According to ML-r2SCAN+rVV10 with HSE06 band edges, R-3 CaPtF6(01-12) on Fd-3m Si(111), fit 3 has a valence band lineup (CaPtF6 measured from Si) of -3.01 eV.
At the ML-r2SCAN+rVV10 with HSE06 band edges level, Ba2ZnO3 (001) (C2/c) deposited on CoAsS (010) (Pca21) shows a valence band lineup (Ba2ZnO3 measured from CoAsS) of -1.03 eV.
According to ML-r2SCAN+rVV10 with HSE06 band edges, Al2O3 (100) (C2/m) deposited on AlGaN2 (010) (Pmc21) [wurtzite (10-10)], lattice match 2 has a valence band lineup (Al2O3 measured from AlGaN2) of -1.19 eV.
According to ML-r2SCAN+rVV10 with HSE06 band edges, KErTe2 (10-14) (R-3m) deposited on Ca3VN3 (100) (Cmcm) (remark: 4f levels left out) has a valence band lineup (KErTe2 measured from Ca3VN3) of -0.31 eV.
According to ML-r2SCAN+rVV10 with HSE06 band edges, BaSnO3 (100) (Pm-3m) deposited on Al2O3 (0001) (R-3c), lattice match 2 has a valence band lineup (BaSnO3 measured from Al2O3) of 0.53 eV.
At the ML-r2SCAN+rVV10 with HSE06 band edges level, Ba2OTe (001) (P4/nmm) deposited on Tm2O2S (0001) (P-3m1) (remark: 4f levels left out) shows a valence band lineup (Ba2OTe measured from Tm2O2S) of 1.17 eV.
According to ML-r2SCAN+rVV10 with HSE06 band edges, Pmn21 AgCd2GaS4(100) on Pm-3m KMnF3(100) has a valence band lineup (AgCd2GaS4 measured from KMnF3) of 0.31 eV.
At the ML-r2SCAN+rVV10 with HSE06 band edges level, MoO3 (100) (Pnma) deposited on CoCr2O4 (110) (Fd-3m) shows a valence band lineup (MoO3 measured from CoCr2O4) of -1.65 eV.
At the ML-r2SCAN+rVV10 with HSE06 band edges level, Na2HgO2 (001) (I4/mmm) deposited on BiVO4 (010) (C2/c) shows a valence band lineup (Na2HgO2 measured from BiVO4) of 1.55 eV.
According to ML-r2SCAN+rVV10 with HSE06 band edges, WS2 (0001) (P63/mmc) deposited on V2O5 (001) (P21/m) has a valence band lineup (WS2 measured from V2O5) of 2.44 eV.
According to ML-r2SCAN+rVV10 with HSE06 band edges, SrBi2Ta2O9 (100) (Cmc21) deposited on FeBO3 (0001) (R-3c) has a valence band lineup (SrBi2Ta2O9 measured from FeBO3) of 0.10 eV.
At the ML-r2SCAN+rVV10 with HSE06 band edges level, Sr2PdO3 (101) (Immm) deposited on Ac2O3 (0001) (P-3m1) shows a valence band lineup (Sr2PdO3 measured from Ac2O3) of 0.72 eV.
At the ML-r2SCAN+rVV10 with HSE06 band edges level, CdCl2 (0001) (R-3m) deposited on Sr2TiO4 (001) (I4/mmm) shows a valence band lineup (CdCl2 measured from Sr2TiO4) of -3.77 eV.
According to ML-r2SCAN+rVV10 with HSE06 band edges, P-4m2 InGaP2(001) [zincblende (100)] on F-43m SiC(100) has a valence band lineup (InGaP2 measured from SiC) of 0.78 eV.
According to ML-r2SCAN+rVV10 with HSE06 band edges, CdSe (11-20) (P63mc) deposited on BeSe (110) (F-43m) has a valence band lineup (CdSe measured from BeSe) of 0.01 eV.
At the ML-r2SCAN+rVV10 with HSE06 band edges level, Cu2WS4 (001) (I-42m) deposited on B6As (01-12) (R-3m) shows a valence band lineup (Cu2WS4 measured from B6As) of 0.59 eV.
At the ML-r2SCAN+rVV10 with HSE06 band edges level, P2/c LuTaO4(11-1) on Pnma CaZrO3(010), fit 3 shows a valence band lineup (LuTaO4 measured from CaZrO3) of -0.20 eV.
At the ML-r2SCAN+rVV10 with HSE06 band edges level, ZnWO4 (111) (P2/c) deposited on CdTe (100) (F-43m) shows a valence band lineup (ZnWO4 measured from CdTe) of -3.19 eV.
At the ML-r2SCAN+rVV10 with HSE06 band edges level, BeS (110) (F-43m) deposited on Zr2N2S (0001) (P-3m1) shows a valence band lineup (BeS measured from Zr2N2S) of -0.47 eV.
According to ML-r2SCAN+rVV10 with HSE06 band edges, BiPO4 (0001) (P3121) deposited on GeSe (100) (Pnma) has a valence band lineup (BiPO4 measured from GeSe) of -2.77 eV.
At the ML-r2SCAN+rVV10 with HSE06 band edges level, BaTiO3 (11-20) (R3m) deposited on CuI (110) (F-43m) shows a valence band lineup (BaTiO3 measured from CuI) of -2.59 eV.
At the ML-r2SCAN+rVV10 with HSE06 band edges level, GaN (10-10) (P63mc) deposited on Pd3P2S8 (0001) (P-3m1) shows a valence band lineup (GaN measured from Pd3P2S8) of 0.97 eV.
At the ML-r2SCAN+rVV10 with HSE06 band edges level, MgB9N (0001) (R-3m) deposited on AlF3 (0001) (R-3c) shows a valence band lineup (MgB9N measured from AlF3) of 6.10 eV.
According to ML-r2SCAN+rVV10 with HSE06 band edges, Pbca PdSe2(001) on I-42d AgInSe2(101) has a valence band lineup (PdSe2 measured from AgInSe2) of 0.59 eV.